Predictions of a model fitted to DFT for possibly hypothetical materials:

Crystal  Method  Remark  ΔE$_{f}$ [eV/atom]
amorphous germanium-antimony-selenium (8 at.% Ge, 4 at.% Sb and 88 at.% Se)  ML-r²SCAN+rVV10  a learned potential made the glass  0.00
amorphous zinc-tin-antimony-sulfur (46 at.% Zn, 11 at.% Sn, 11 at.% Sb and 32 at.% S)  ML-r²SCAN+rVV10  a learned potential made the glass  -0.40
amorphous Zn75In13W12 oxide  ML-r²SCAN+rVV10  a learned potential made the glass  -1.73
amorphous cobalt-silicon-boron-phosphorus (59 at.% Co, 16 at.% Si, 19 at.% B and 6 at.% P)  ML-DFT-r2SCAN  a learned potential made the glass  -0.14